Machine-learning estimates for real and hypothetical materials (not first-principles results).

With ML-r2SCAN+rVV10, we obtain for Li$_2$AgReCl$_8$ (P2/m, No. 10) an energy of formation of -1.2 eV/atom.
Calculations on H at an interstitial site in Sc$_6$WO$_{12}$ (R$\bar{3}$, No. 148) with ML-DD-RSH-CAM (remark: further charges may be stable) yield a transition level above valence band (+1/0) of 4.4 eV.
Calculations on amorphous In$_{20}$Ga$_{11}$Se$_{69}$ with ML-r2SCAN meta-GGA (remark: a learned potential made the glass) yield a static dielectric constant of 16.
Calculations on LiMg3Si6N12 (I4/m) with ML-r2SCAN meta-GGA yield a bulk modulus of 158 GPa.
Calculations on TlAgPdBr$_3$Cl$_3$ (P4$_2$nm, No. 102) with ML-HSE06 hybrid DFT yield a predicted band gap of 1.0 eV.
Calculations on an YGa$_2$/ZnSe (110) Schottky junction with ML-r2SCAN with HSE06 band edges (remark: this method failed a lab check) yield an electron barrier of 0.6 eV.
With ML-r2SCAN meta-GGA, we obtain for amorphous Si93W7 oxynitride with 91% N (remark: a learned potential made the glass) a static dielectric constant of 9.
Calculations on the (100) facet of Ti$_3$Zn$_4$GeMo$_2$ (Pmmn, No. 59) with ML-r2SCAN meta-GGA yield a work function of 4.4 eV.
With ML-r2SCAN+rVV10 with HSE06 band edges, we obtain for orthorhombic GeF$_2$ (100) covered by FeB-type ZrGe (001) (remark: this method failed a lab check) an electron barrier of 2.3 eV.
With ML-HSE06 with spin–orbit coupling, we obtain for the Al$_{0.6875}$Ga$_{0.3125}$As$_{0.6875}$P$_{0.3125}$/GaAs$_{1-x}$P$_x$ (x = 0.125) heterojunction (substrate: GaAs(001)) (remark: this method failed a lab check) a hole barrier from the first layer into the second of -0.5 eV.
Calculations on Hf3Nb on amorphous SiO2 with ML-r2SCAN meta-GGA (remark: a learned potential made the glass; this method failed a lab check) yield an effective work function of 3.7 eV.
Calculations on CaGeTe$_2$ (P4/mmm, No. 123) with ML-HSE06 hybrid DFT yield a predicted band gap of 0.9 eV.
With ML-r2SCAN and HSE06, we obtain for CuZn3O4 (Cmmm) a static permittivity of 18.
Calculations on a neutral Pd vacancy defect in Zr$_2$CoPd (C2/m, No. 12) (Pd-rich) with ML-r2SCAN meta-GGA yield a defect formation energy of 2.5 eV.
Calculations on orthorhombic YF$_3$ (010) covered by tetragonal HfH$_2$ (112) with ML-r2SCAN+rVV10 with HSE06 band edges (remark: this method failed a lab check) yield an electron barrier of 2.4 eV.
Calculations on InAs0.6875P0.3125/AlP on In0.8125Ga0.1875P(001) with ML-HSE06 with spin–orbit coupling (remark: this method failed a lab check) yield a hole barrier from the first layer into the second of 0.8 eV.